# Output of a DFT surrogate for materials that may not exist

Task: estimate the ML-r2SCAN result for monoclinic C3 Ge4 S1 (space group Pm, monoclinic).
Answer: Drude plasma energy ħΩ_p 2.4 eV

Q: What does ML-r2SCAN give for orthorhombic Bi1 Ni5 Sc12 (space group Immm, orthorhombic)?
A: The Drude plasma energy ħΩ_p is 1.5 eV.

Task: estimate the ML-r2SCAN result for tetragonal Cu1 Ni6 Y1 (space group P4/mmm, tetragonal).
Answer: Drude plasma energy ħΩ_p 3.9 eV

Q: What does ML-r2SCAN give for monoclinic Ag2 Pt1 Sr6 (space group P2_1/c, monoclinic)?
A: The Drude plasma energy ħΩ_p is 2.0 eV.

Q: What does ML-r2SCAN give for tetragonal Eu4 Ge1 In3 (space group I4/mmm, tetragonal)?
A: The Drude plasma energy ħΩ_p is 3.0 eV.

Task: estimate the ML-r2SCAN result for orthorhombic Ge1 K1 Mn1 (space group Pnma, orthorhombic).
Answer: Drude plasma energy ħΩ_p 1.2 eV

Q: What does ML-r2SCAN give for tetragonal Al1 Ba2 Rh3 Sn4 (space group P-4m2, tetragonal)?
A: The Drude plasma energy ħΩ_p is 3.9 eV.

Task: estimate the ML-r2SCAN result for rhombohedral Co8 Cu2 Ga3 Ni19 W3 (space group R3, rhombohedral).
Answer: Drude plasma energy ħΩ_p 2.3 eV

Task: estimate the ML-r2SCAN result for ScMnAl3Co2Cu (space group P4/mmm).
Answer: Drude plasma energy ħΩ_p 3.5 eV

Task: estimate the ML-r2SCAN result for hexagonal In3 La1 Mg2 (space group P-62m, hexagonal).
Answer: Drude plasma energy ħΩ_p 3.6 eV

Task: estimate the ML-r2SCAN result for triclinic Al1 Au1 Ca4 Cu4 Pd1 (space group P1, triclinic).
Answer: Drude plasma energy ħΩ_p 3.7 eV

Task: estimate the ML-r2SCAN result for Ba4V4CuPd3Pt4 (space group P3m1).
Answer: Drude plasma energy ħΩ_p 1.9 eV